Surrogate-model predictions

When BaAg2(011) [Imma] grown on NbN(100) [Fm-3m] is calculated with ML-estimated r2SCAN+rVV10, the interfacial work of separation is 1.09 J m-2.
We ran ML-estimated r2SCAN+rVV10 on ScGe2(010) [Cmcm] grown on Gd3NbO7(010) [Cmcm] (remark: this method failed a lab check: work of separation) and found that its interfacial work of separation is 1.15 J m-2.